Machine-learning estimates, not calculations

With estimated r2SCAN+rVV10, we obtain for P6422 TaSi2(0001) on Pm-3m LiTl(111) a W_sep of 1.95 J/m^2. With estimated r2SCAN+rVV10, we obtain for I4/mmm MoSi2(001) on P21 HfZrO4(001) [ferroelectric hafnia (100)] (remark: this method failed a lab check: work of separation) a W_sep of 1.7 J/m^2. Calculations on cubic NbIr3(110)/orthorhombic Ag3PS4(100) with estimated r2SCAN+rVV10 (remark: this method failed a lab check: work of separation) yield a W_sep of 2.52 J/m^2. Calculations on tetragonal TaRu(101)/orthorhombic PtSi(011) with estimated r2SCAN+rVV10 yield a W_sep of 3.45 J/m^2. Calculations on hexagonal Ti2GaN(0001)/cubic TiPtGe(110) with estimated r2SCAN+rVV10 (remark: this method failed a lab check: work of separation) yield a W_sep of 4.4 J/m^2. Calculations on trigonal Ti6O(0001)/hexagonal Zr(0001) with estimated r2SCAN+rVV10 yield a W_sep of 4.02 J/m^2. Calculations on rhombohedral Pt2Te3(0001)/monoclinic YTaO4(010) with estimated r2SCAN+rVV10 (remark: this method failed a lab check: work of separation) yield a W_sep of 0.38 J/m^2. Calculations on hexagonal TaB2(10-11)/cubic TiW(111) [bcc (111)] with estimated r2SCAN+rVV10 yield a W_sep of 4.1 J/m^2. Calculations on orthorhombic CoGe2(110)/cubic Cu(111) with estimated r2SCAN+rVV10 yield a W_sep of 2.76 J/m^2. With estimated r2SCAN+rVV10, we obtain for P63/mmc Ho(10-10) on Pnma PtGe(101) a W_sep of 3.74 J/m^2. With estimated r2SCAN+rVV10, we obtain for R-3m Ti5Al2C3(0001) on R-3m MgCN2(01-12) (remark: this method failed a lab check: work of separation) a W_sep of 1.68 J/m^2. With estimated r2SCAN+rVV10, we obtain for P4132 Nb3Al2C(110) on Fd-3m C(110) (remark: this method failed a lab check: work of separation) a W_sep of 4.29 J/m^2. With estimated r2SCAN+rVV10, we obtain for cubic Ag(110)/cubic BeSe(110) (remark: this method failed a lab check: work of separation) a W_sep of 0.68 J/m^2. Calculations on orthorhombic Ag3Sn(100)/orthorhombic GdScO3(001) with estimated r2SCAN+rVV10 (remark: this method failed a lab check: work of separation) yield a W_sep of 0.92 J/m^2. Calculations on tetragonal LaCuOS(102)/orthorhombic Ca3Ti2O7(100) with estimated r2SCAN+rVV10 yield a W_sep of 1.15 J/m^2. Calculations on orthorhombic ScGe(001)/cubic TmMg(100) with estimated r2SCAN+rVV10 yield a W_sep of 2.35 J/m^2.